Surrogate-model predictions

We ran ML-estimated r2SCAN+rVV10 on a film of Cmcm NiB(110) on P4/mbm YB4(100) and found that its work of separation is 3.31 J/m².
When a film of Fm-3m YSb(100) on Fd-3m YRh2(111) is calculated with ML-estimated r2SCAN+rVV10, the work of separation is 2.08 J/m².
When a film of Pmn21 WTe2(001) on P4/nmm TaMoN(001) is calculated with ML-estimated r2SCAN+rVV10, the work of separation is 0.93 J/m².
When a film of Pm-3m ErMg(110) on P63/mmc Ti3Al(10-10) is calculated with ML-estimated r2SCAN+rVV10, the work of separation is 2.75 J/m².
We ran ML-estimated r2SCAN+rVV10 on the B-terminated ZrB2(0001) (aluminium diboride type)/Al3Sc(111) interface (remark: this method has passed no lab check, and failed one on pairs that react) and found that its work of separation is 3.94 J/m².
We ran ML-estimated r2SCAN+rVV10 on a film of Fm-3m ScB12(111) on P-3m1 BaMg2As2(0001) (remark: this method failed a lab check: work of separation) and found that its work of separation is 1.56 J/m².
We ran ML-estimated r2SCAN+rVV10 on I4/mcm Ta2Ni(110) on P63/mcm Zr5Al3C(0001) and found that its work of separation is 5.07 J/m².
When a film of Pnma FeB(001) on Pm-3m HoTl(111) is calculated with ML-estimated r2SCAN+rVV10, the work of separation is 2.73 J/m².
We ran ML-estimated r2SCAN+rVV10 on a film of Fm-3m Al(111) on P4/nmm PbClF(001) (remark: this method failed a lab check: work of separation) and found that its work of separation is 0.29 J/m².
We ran ML-estimated r2SCAN+rVV10 on a film of F-43m GaAs(111)B on F-43m ZnSe(111)B and found that its work of separation is 1.05 J/m².
We ran ML-estimated r2SCAN+rVV10 on Fm-3m Ni(110) on Pbam Ti9Se2(010) and found that its work of separation is 3.58 J/m².
When a film of P63/mmc Ti3AlC2(0001) on Im-3m Nb(110) is calculated with ML-estimated r2SCAN+rVV10, the work of separation is 4.28 J/m².